# Properties predicted by machine learning (not simulated directly)

- LiPt2Y (I4/mmm), (112) slab: ML-RPBE DFT (RPBE) adsorption energy for Cl* -1.8 eV
- Re3B/SiGe(110) contact: ML-r2SCAN with HSE06 band edges (remark: this method failed a lab check) n-type SBH 0.6 eV
- Mg2Ge (Fm-3m), Mg-site Pd (Pd_Mg): ML-HSE06 (remark: further charges may be stable) transition level ε(0/-1) measured from the VBM 0.2 eV
- TmAu3 (I4/mmm), (100) surface: ML-r2SCAN WF 4.3 eV
- cubic BaF2(111) on monoclinic CaGa4O7(110): ML-r2SCAN+rVV10 (remark: this method failed a lab check) work of separation 1.1 J/m2
- Rb3LaF6 (C2/m), (001) slab: ML-r2SCAN surface energy σ 0.2 J/m2
- GaHF4 (R3c): ML-r2SCAN+rVV10 CBM effective mass 0.6 mₑ
- Sr2SmTa3O11 (Immm), (001) surface, from the bulk band edges: ML-HSE06 (remark: 4f levels left out) ionisation energy 7.8 eV
- Mo(110) on Li2O(110) (antifluorite structure): ML-r2SCAN+rVV10 with HSE06 band edges n-type SBH 2.9 eV
- cubic CdTe(110) on cubic C(110), coincidence cell 3: ML-r2SCAN+rVV10 (remark: this method failed a lab check) work of separation 1.3 J/m2
- ScNbS2F4 (P21): ML-r2SCAN+U+rVV10 ΔEf -2.9 eV atom⁻¹
- Ca2Sc6O11 (C2/m), (101) slab: ML-r2SCAN ionisation energy 5.8 eV
- Si2BAs (R3m): ML-r2SCAN (remark: without LO-TO splitting) maximum zone-center phonon frequency (no LO-TO splitting) 707 cm-1
- 1L SnO supported on Pd(100): ML-r2SCAN+rVV10 unrelaxed interfacial cleavage energy 2.5 J/m2
- C12H12N4O7 (P2_1), vacancy on the C sublattice (V_C): ML-r2SCAN with HSE06 band edges (remark: further charges may be stable) transition level ε(+1/0) measured from the VBM 0.4 eV
- Sr4MnF10 (I4/m): ML-r2SCAN+U G-modulus 31 GPa
- amorphous As83Y17 oxynitride with 35% N: an ML model of a learned potential density ρ 4.4 g/cm^3
- Ti3Pb on top of a-ZrO2: ML-r2SCAN (remark: a learned potential made the glass) work of separation with slabs frozen at the interface geometry 2.7 J/m2
- SrNi2Pt (Cmcm): ML-r2SCAN+rVV10 G-modulus 42 GPa
- amorphous tungsten niobium oxide (Nb/(W+Nb) = 0.12): ML-r2SCAN (remark: a learned potential made the glass) εs 13
- KNaTiF6 (P4/nmm), (102) surface, from the bulk band edges: ML-HSE06 ionisation energy 10.4 eV
- CdS0.375Se0.5625Te0.0625/In0.25Al0.375Ga0.375As heterojunction, coherently strained to (001)-oriented InP: ML-HSE06 + spin-orbit coupling (remark: this method failed a lab check) valence band lineup (CdS0.375Se0.5625Te0.0625 measured from In0.25Al0.375Ga0.375As) -0.7 eV
- β-In0.25Ga1.75O3/β-Al1.25Ga0.75O3 on β-Al0.5In0.25Ga1.25O3(010): an ML model of a dielectric-dependent hybrid + spin-orbit coupling (remark: this method failed a lab check) conduction band lineup (β-Al1.25Ga0.75O3 measured from β-In0.25Ga1.75O3) 1.5 eV
- amorphous Hf-Sr-O-N (cation ratio Hf:Sr = 66:34, N/(N+O) = 0.35): ML-r2SCAN with HSE06's shift (remark: a learned potential made the glass; this method failed a lab check) predicted Tauc gap energy ET 3.5 eV